# A fitted model's guesses for materials that may not exist

[ML-r2SCAN+rVV10] ordered Ba0.5Sr3.5GaAsO5 [P-1, No. 2]: ΔHf = -2.58 eV atom⁻¹
[ML-DFT-r2SCAN] Hf2Mo2C3O2 [R-3m, No. 166]: ΔHf = -1.39 eV atom⁻¹
[ML-DFT-r2SCAN] Rb7Mg9BeH27 [Pmc2_1, No. 26]: electron effective mass m* = 0.65 mₑ
[ML-DFT-r2SCAN] Ba4RuSe6 [I4/mmm, No. 139]: shear modulus of elasticity = 21.2 GPa
[ML-r2SCAN+rVV10] amorphous Te76In20Ti4 oxide (remark: a learned potential made the glass): mass density = 5.63 g/cm³
[ML-DFT-r2SCAN] Zn3Sr gate on Al2O3 (remark: a learned potential made the glass; this method failed a lab check): effective workfunction Φ_eff = 3.32 eV
[ML-DFT-r2SCAN] Ta2AuZn(001) surface [P4mm, No. 99]: vacuum work function = 4.31 eV
[ML-DFT-r2SCAN] a-SiO2/a-HfO2 interface with W–Sc oxide interlayer (cation ratio 75:25) (remark: a learned potential made the glass; this method failed a lab check; the HfO2 is largely crystalline): Vth shift = -0.156 V